Machine-learning estimates, not calculations

[ML-HSE06] hexagonal La2O3, Ta_La-V_La pair (remark: shallow levels aren't counted): thermodynamic charge transition level (-2/-3) from the valence band = 4.8 eV